amorphous Zn44Ti39W17 oxide by ML-r²SCAN (remark: a learned potential made the glass) -> zero-frequency dielectric constant 19.3
amorphous Si64Y31B5 oxynitride with 43% N by ML-r²SCAN (remark: a learned potential made the glass) -> zero-frequency dielectric constant 10.7
non-crystalline In-Sn-Mg-Ge-O (cation ratio In:Sn:Mg:Ge = 43:28:20:9) by ML-r²SCAN (remark: a learned potential made the glass) -> zero-frequency dielectric constant 14.2
non-crystalline Si0.412B0.588:H (32 at.% H, density 1.892 g/cm³) by ML-r²SCAN (remark: a learned potential made the glass) -> zero-frequency dielectric constant 11.7
non-crystalline Se3S7 by ML-r²SCAN (remark: a learned potential made the glass) -> zero-frequency dielectric constant 5.41
non-crystalline Sr27.2Hf19.7O26.6N26.6 by ML-r²SCAN (remark: a learned potential made the glass) -> zero-frequency dielectric constant 15.8
non-crystalline germanium-phosphorus-selenium (11 at.% Ge, 7 at.% P and 82 at.% Se) by ML-r²SCAN (remark: a learned potential made the glass) -> zero-frequency dielectric constant 8.5
non-crystalline Y-P-O (cation ratio Y:P = 58:42) by ML-r²SCAN (remark: a learned potential made the glass) -> zero-frequency dielectric constant 11.4
non-crystalline Si33.9B6.5O23.9N35.8 by ML-r²SCAN (remark: a learned potential made the glass) -> zero-frequency dielectric constant 6.29
amorphous S69Zn31 oxynitride with 43% N by ML-r²SCAN (remark: a learned potential made the glass) -> zero-frequency dielectric constant 8.4
non-crystalline Si36.9O41.6N21.5 by ML-r²SCAN (remark: a learned potential made the glass) -> zero-frequency dielectric constant 5.30
non-crystalline germanium-selenium-sulfur (52 at.% Ge, 17 at.% Se and 31 at.% S) by ML-r²SCAN (remark: a learned potential made the glass) -> zero-frequency dielectric constant 19.0
amorphous Sb22W19Te59 by ML-r²SCAN (remark: a learned potential made the glass) -> zero-frequency dielectric constant 27.7
non-crystalline germanium-selenium-sulfur (9 at.% Ge, 55 at.% Se and 36 at.% S) by ML-r²SCAN (remark: a learned potential made the glass) -> zero-frequency dielectric constant 6.48
non-crystalline Al30.1Zr8.2La4.7O33.6N23.4 by ML-r²SCAN (remark: a learned potential made the glass) -> zero-frequency dielectric constant 14.9
non-crystalline (Si0.77Hf0.23)O2 by ML-r²SCAN (remark: a learned potential made the glass) -> zero-frequency dielectric constant 5.61
amorphous Ta87B13 at 2.248 g/cm³ by ML-r²SCAN (remark: a learned potential made the glass) -> zero-frequency dielectric constant 17.7
non-crystalline B-Ta-Ti-Si-O (cation ratio B:Ta:Ti:Si = 67:25:4:4) by ML-r²SCAN (remark: a learned potential made the glass) -> zero-frequency dielectric constant 7.33
non-crystalline germanium-tellurium-sulfur (14 at.% Ge, 39 at.% Te and 47 at.% S) by ML-r²SCAN (remark: a learned potential made the glass) -> zero-frequency dielectric constant 14.9
amorphous titanium-boron (93 at.% Ti and 7 at.% B, density 2.267 g/cm³) by ML-r²SCAN (remark: a learned potential made the glass) -> zero-frequency dielectric constant 16.1
non-crystalline Hf29.6Ti6.5Si2.3O30.8N30.8 by ML-r²SCAN (remark: a learned potential made the glass) -> zero-frequency dielectric constant 25.2
amorphous Si39Ti31Cu30 oxynitride with 59% N by ML-r²SCAN (remark: a learned potential made the glass) -> zero-frequency dielectric constant 16.4
non-crystalline Y-doped TeO2 (14 cation % Y) by ML-r²SCAN (remark: a learned potential made the glass) -> zero-frequency dielectric constant 20.3
non-crystalline Ca22.6Si21.7O35.1N20.6 by ML-r²SCAN (remark: a learned potential made the glass) -> zero-frequency dielectric constant 11.2